Neural-network predictions (not first-principles results)

crystal, functional, remark, energy of formation [eV/atom]
amorphous Te10S90, ML-r2SCAN+rVV10, a learned potential made the glass, 0.10